A fitted model's guesses for possibly hypothetical materials (not calculations).

## full-Heusler Co$_{2}$FeAl
ML-PBEsol results
resistivity ρ at 300 K: 5 μΩ-cm

## Pu2SnBiP3S9 (space group P1)
ML-r²SCAN+rVV10 results
predicted bandgap energy: 0.7 eV

## orthorhombic InGaN2(100) [wurtzite (11-20)]/tetragonal K2PtCl4(001) heterostructure
ML-r²SCAN+rVV10 with HSE06 band edges results
valence band discontinuity ΔE$_{v}$ (positive if higher in InGaN$_{2}$): 1.5 eV

## monoclinic ZrGe$_{2}$O$_{6}$ (space group C2/c, #15), Ir$_\text{Ge}$, under the most favorable growth conditions for the defect
ML-r²SCAN with HSE06 band edges results
remark: further charges may be stable
formation energy with the Fermi level at midgap: 1.7 eV

## LuSi/InAlAs$_{2}$(110) interface
ML-r2SCAN results
interfacial energy: 0.0 J/m²

## Ta5B6 on GaSb(001)
ML-r2SCAN results
interfacial energy: 1.7 J/m²

## Ba2Pd6Al (space group P-3m1)
ML-r2SCAN results
predicted bandgap energy: 0.0 eV

## Sn (space group Fd-3m), dilute Ni solute
ML-r2SCAN results
solution enthalpy referenced to the pure solute element: 1.3 eV